Estimated by a model fitted to DFT

ML-estimated DFT-HSE06 predicts that the Cd-N pair (Cd_Hf–N_O) in monoclinic HfO2 has a binding energy (positive if they attract) (Cd_Hf(0) + N_O(+4) → Cd_Hf–N_O(+4)) of 2.27 eV.